Surrogate-model predictions

TiGe2(111) (Fddd)/TmAu(100) (Pm-3m) interface | ML-predicted r2SCAN+rVV10 | work of separation 2.8 J/m²
Au(111)/fluorite-structured CdF2(111) interface | ML-predicted r2SCAN+rVV10 (remark: this method failed a lab check: a work of adhesion's change between two substrates) | work of separation 0.6 J/m²
V(110) on BeO(11−20) (wurtzite structure) | ML-predicted r2SCAN+rVV10 (remark: this method failed a lab check: a work of adhesion's change between two substrates) | work of separation 1.5 J/m²
BaH2(001) (Pnma)/InSe(0001) (R3m) interface | ML-predicted r2SCAN+rVV10 | work of separation 0.4 J/m²